Surrogate-model predictions

surrogate r²SCAN+rVV10 run on Rh(111) with a Cu(110) overlayer finished: ideal work of separation = 3.8 J/m^2
surrogate r²SCAN+rVV10 run on Pm-3n Nb3Au(111) on Cmcm ZrGe2(010) finished: ideal work of separation = 3.6 J/m^2
surrogate r²SCAN+rVV10 run on CeO₂(110) with a tetragonal BaTiO₃(100) overlayer finished: ideal work of separation = 1.8 J/m^2
surrogate r²SCAN+rVV10 run on rhombohedral GeTe(11-20) with a NiTe₂(0001) overlayer (remark: this method failed a lab check: work of separation) finished: ideal work of separation = 0.4 J/m^2
surrogate r²SCAN+rVV10 run on AlInN₂(010) [wurtzite (10-10)] with a WS₂(0001) overlayer finished: ideal work of separation = 0.6 J/m^2
surrogate r²SCAN+rVV10 run on Ni₂Si(101) with a Pd₂Si(10-10) overlayer finished: ideal work of separation = 3.3 J/m^2
surrogate r²SCAN+rVV10 run on I41md TaP(103) on P63/mcm Zr5Al3C(10-11) finished: ideal work of separation = 3.2 J/m^2
surrogate r²SCAN+rVV10 run on HoN(100) with a Co₂B(101) overlayer (remark: this method failed a lab check: work of separation) finished: ideal work of separation = 2.4 J/m^2
surrogate r²SCAN+rVV10 run on ZrC(100) with a SrHg(110) overlayer finished: ideal work of separation = 1.5 J/m^2
surrogate r²SCAN+rVV10 run on Rb₂TeCl₆(111) with a MgB₂(10-10) overlayer (remark: this method failed a lab check: work of separation) finished: ideal work of separation = 1.1 J/m^2
surrogate r²SCAN+rVV10 run on GaAs(111)A with a Ta(110) overlayer (remark: this method failed a lab check: work of separation) finished: ideal work of separation = 2.6 J/m^2
surrogate r²SCAN+rVV10 run on CdTe(110) with an YOF(01-12) overlayer finished: ideal work of separation = 0.4 J/m^2
surrogate r²SCAN+rVV10 run on HfTe₃(001) with a tetragonal YSi₂(001) overlayer finished: ideal work of separation = 0.6 J/m^2
surrogate r²SCAN+rVV10 run on AlB2-type YSi₂(10-11) with a Ti₆Ge₅(010) overlayer finished: ideal work of separation = 2.3 J/m^2
surrogate r²SCAN+rVV10 run on AuZn(110) with a Pt₆Si₅(001) overlayer finished: ideal work of separation = 2.6 J/m^2
surrogate r²SCAN+rVV10 run on Mo₃Si(100) with a LaPb₃(100) overlayer finished: ideal work of separation = 2.8 J/m^2
surrogate r²SCAN+rVV10 run on TiN(100) with a NbIr(100) overlayer finished: ideal work of separation = 3.3 J/m^2
surrogate r²SCAN+rVV10 run on AgAlTe₂(101) with a PdSb₂(110) overlayer (remark: this method failed a lab check: work of separation) finished: ideal work of separation = 0.8 J/m^2
surrogate r²SCAN+rVV10 run on Al(111)–Ta-terminated TaN(10−12) (tungsten carbide type) interface (remark: this method has passed no lab check, and failed one on pairs that react) finished: ideal work of separation = 3.3 J/m^2
surrogate r²SCAN+rVV10 run on WS₂(0001) with a ZrSe₂(0001) overlayer finished: ideal work of separation = 0.3 J/m^2
surrogate r²SCAN+rVV10 run on P-3m1 Ag2F(01-11) on Fm-3m Au(110) finished: ideal work of separation = 1.7 J/m^2
surrogate r²SCAN+rVV10 run on I41md NbAs(001) on Imma BaPbO3(121) (remark: this method failed a lab check: work of separation) finished: ideal work of separation = 4.7 J/m^2
surrogate r²SCAN+rVV10 run on Os(0001)–MnP-type PdSi(011) interface (remark: this method has passed no lab check, and failed one on pairs that react) finished: ideal work of separation = 3.7 J/m^2
surrogate r²SCAN+rVV10 run on Pm-3m TmAu(100) on Pnma SrY2O4(001) (remark: this method failed a lab check: work of separation) finished: ideal work of separation = 1.8 J/m^2
surrogate r²SCAN+rVV10 run on ZnGa₂O₄(100) with a LaAsTe(101) overlayer finished: ideal work of separation = 1.3 J/m^2
surrogate r²SCAN+rVV10 run on Sr(001)–rutile-type MgF₂(101) interface (remark: this method failed a lab check: a work of adhesion's change between two substrates) finished: ideal work of separation = 0.5 J/m^2
surrogate r²SCAN+rVV10 run on AlInAs₂(001) [zincblende (100)] with a TiSi₂(001) [Fddd] overlayer (remark: this method failed a lab check: work of separation) finished: ideal work of separation = 1.3 J/m^2
surrogate r²SCAN+rVV10 run on Fm-3m Ag(110) on I4/mmm ZrH2(101) finished: ideal work of separation = 1.9 J/m^2
surrogate r²SCAN+rVV10 run on R-3m GeSb2Te4(0001) on R-3m Ba3P2O8(0001) finished: ideal work of separation = 0.2 J/m^2
surrogate r²SCAN+rVV10 run on As₂Te₃(201) with a Co₂B(211) overlayer (remark: this method failed a lab check: work of separation) finished: ideal work of separation = 2 J/m^2
surrogate r²SCAN+rVV10 run on Pm-3m YbIn(111) on Im-3m K(110) finished: ideal work of separation = 1 J/m^2
surrogate r²SCAN+rVV10 run on GaAs(110) with a BaNb₄O₆(100) overlayer (remark: this method failed a lab check: work of separation) finished: ideal work of separation = 1.4 J/m^2